A fitted model's guesses for possibly hypothetical materials

| Compound | Symmetry | System | Functional | Result |
|---|---|---|---|---|
| ordered CaTe0.5Se0.5 | Pmc21 | - | ML-r2SCAN+rVV10 | shear modulus 15.0 GPa |
| Al1 Ta1 | P213 | (100) face | ML-r2SCAN | surface energy 2.24 J/m2 |